ML-r2SCAN with HSE06 band edges predicts that F on O's site in Sc2O3 (Pbcn) (in the growth that favours it most) (remark: further charges may be stable) has a ΔH_f (E_F = E_VBM + E_g/2) of -1.43 eV.
ML-DFT (r2SCAN) predicts that Sb and Sn on each other's sites in hexagonal SrNi4Sn3SbRu2 (P-6m2, No. 187) (charge: 0) has a ΔE for site exchange of a nearby atom pair of 0.05 eV.